Neural-network predictions for real and hypothetical materials (not simulated directly)

Calculations on B0.75Ta0.25O1.75 glass with ML-r2SCAN with HSE06's shift (remark: a learned potential made the glass; this method failed a lab check) yield an estimated E_g (Tauc) of 5.24 eV.
Calculations on cubic Ge2InAsO4 [P2_13] with ML-HSE06 hybrid DFT yield an estimated E_gap of 3.32 eV.
Calculations on orthorhombic OsZn15Si8Te8 [Cmmm] with ML-r2SCAN+rVV10 yield an estimated E_gap of 0.00 eV.
Calculations on trigonal SrMgO2 [P3m1] with ML-r2SCAN meta-GGA yield a lattice contribution to the thermal conductivity at 300 K (directional average, single isotope per element, r2SCAN + BTE) of 12.6 W m-1 K-1.
With ML-r2SCAN meta-GGA, we obtain for Na3Ag3BiN [P-4] a clamped-ion permittivity ε_∞ computed with the r2SCAN functional of 12.5.
With ML-r2SCAN+rVV10, we obtain for P41212 MgAs4(101) on Imma Zn2SnO4(010) [spinel (110)], fit 2 (remark: this method failed a lab check) an interfacial work of separation of 1.60 J m⁻².
With ML-r2SCAN+U, we obtain for high-temperature clinopyroxene LiCrSi2O6 a formation energy per atom of -2.85 eV per atom.
With ML-HSE06 hybrid DFT, we obtain for triclinic K3ScInGe5PdAu [P-1] an estimated E_gap of 0.62 eV.
Calculations on Ta_As in trigonal BiAs3O9 [P-3m1] (in the growth that favours it most) with ML-r2SCAN with HSE06 band edges (remark: further charges may be stable) yield an E_form (E_F at midgap) of 0.55 eV.
Calculations on monoclinic bismuth niobate [C2/c] with ML-r2SCAN meta-GGA yield a bulk modulus B_0 of 111 GPa.
Calculations on Ru16O15 [R-3m] with ML-r2SCAN meta-GGA yield an estimated E_gap of 0.00 eV.
Calculations on interstitial H in SrB2C2 [I4/mcm] with ML-DD-RSH-CAM (remark: further charges may be stable) yield an E(+1/0) - E_VBM of 0.86 eV.
Calculations on YAl3Te6 [P-31c] with ML-HSE06 hybrid DFT yield an estimated E_gap of 2.28 eV.
Calculations on amorphous Ge43Ga17Te33S7 with ML-HSE06 hybrid DFT (remark: a learned potential made the glass) yield an estimated bandgap energy with band tails omitted of 1.51 eV.
With ML-r2SCAN+rVV10 with HSE06 band edges, we obtain for R32 Ni3S2(01-12) on Fm-3m Li2O(111) (remark: this method failed a lab check) an electron barrier height of 4.14 eV.
With ML-r2SCAN with HSE06's shift, we obtain for amorphous Hf80In20 oxide (remark: a learned potential made the glass; this method failed a lab check) an estimated E_g (Tauc) of 4.68 eV.
With ML-r2SCAN meta-GGA, we obtain for orthorhombic RaCdGeS4 [Ama2] an electronic dielectric constant of 4.71.
Calculations on a (10-17) slab of rhombohedral SrGaC [R-3m] with ML-r2SCAN+rVV10 yield a γ_surf of 0.82 J m⁻².
Calculations on Ge21S16Se53Si10 glass with ML-r2SCAN+D3 (remark: a learned potential made the glass) yield a formation energy per atom of -0.26 eV per atom.
Calculations on an Al0.9P0.1O1.6/single-layer WS2 gate stack with ML-r2SCAN with hybrid band edges (remark: a learned potential made the glass; this method failed a lab check) yield a conduction-band offset (Al0.9P0.1O1.6 minus WS2) of 1.92 eV.
With ML-r2SCAN+U, we obtain for Ag4Cr2Ti3V3O16 [P1] an estimated E_gap of 0.83 eV.
Calculations on Ca_Al in orthorhombic Ca3AlP3 [Pnma] with ML-r2SCAN with HSE06 band edges (remark: further charges may be stable) yield an E(0/−1) - E_VBM of 0.14 eV.
With ML-r2SCAN+rVV10 with HSE06 band edges, we obtain for Va_Te in orthorhombic SrAgLaTe3 [Pnma] (in the growth that favours it most) (remark: further charges may be stable) an E_form (E_F at midgap) of 2.56 eV.
Calculations on amorphous Ti83Nb17 oxide with ML-r2SCAN meta-GGA (remark: a learned potential made the glass) yield a dielectric constant κ (static) of 31.5.